These calculated values have been blurred a little, so none is exact.

The predicted φ_Bn for the Ni(111)–ScPO₄(100) interface, using approximate r2SCAN+rVV10 with HSE06 band edges, is about 2.23 eV.
Using approximate r2SCAN with HSE06 band edges, we find that the φ_Bn for ZrBi on a 4H-SiC(0001) substrate (remark: this method failed its lab check) is about 1.1 eV.
Approximate r2SCAN with HSE06 band edges φ_Bn for ZrW₂ on an AlGaN₂(101̄0) substrate (remark: this method failed its lab check): about 1.2 eV.
The approximate r2SCAN with HSE06 band edges prediction for the φ_Bn of Ga on an AlAs(001) substrate (remark: this method failed a lab check: a barrier's change between two contacts on one III–V crystal; this method failed a lab check: a barrier's change between two nitrides or other such compounds on Si or Ge) is 0.97 eV.
For Ni(111) on ZnGa2O4(001) (spinel structure), the φ_Bn at the approximate r2SCAN+rVV10 with HSE06 band edges level of theory is about 1.3 eV.
Approximate r2SCAN with HSE06 band edges φ_Bn for PtCoO₂ on a c-BN(001) substrate (remark: this method failed its lab check): about 4.2 eV.
The approximate r2SCAN with HSE06 band edges value of the φ_Bn for TiCu on a ZnO(0001̄) substrate (remark: this method failed its lab check) is about 0.44 eV.
At the approximate r2SCAN+rVV10 with HSE06 band edges level, the φ_Bn for a VB(010) contact on Dy₂O₃(110) (remark: this method failed a lab check: a barrier's change between two metals on one substrate; 4f levels left out) is 1.06 eV.
Question: For Ti₄P₃ on a 6H-SiC(0001) substrate (remark: this method failed its lab check), what is the φ_Bn in approximate r2SCAN with HSE06 band edges? Answer: about 0.82 eV.
The approximate r2SCAN+rVV10 with HSE06 band edges result for the φ_Bn of a Pt₂B(0001) contact on PbSe(111) (remark: this method failed a lab check: a barrier's change between two metals on one substrate) is about 0.2 eV.
The table lists the approximate r2SCAN+rVV10 with HSE06 band edges φ_Bn for Tl(0001) on TiO2-ended SrTiO3(001) (cubic perovskite structure) as about 0.59 eV.
The approximate r2SCAN+rVV10 with HSE06 band edges φ_Bn for the Mo(110)–KCl(001) interface is 2.26 eV.
We consider a NbSe₂(0001) contact on TlF₃(010) (remark: this method failed a lab check: a barrier's change between two metals on one substrate), for which the approximate r2SCAN+rVV10 with HSE06 band edges φ_Bn is -0.47 eV.
When a Cr₂AlC(0001) contact on Bi₁₂SiO₂₀(100) (remark: this method failed a lab check: a barrier's change between two metals on one substrate) is treated with approximate r2SCAN+rVV10 with HSE06 band edges, the φ_Bn is 1.3 eV.
For the φ_Bn of Nb₃Te on an AlN(0001) substrate (remark: this method failed its lab check), approximate r2SCAN with HSE06 band edges yields 2.10 eV.
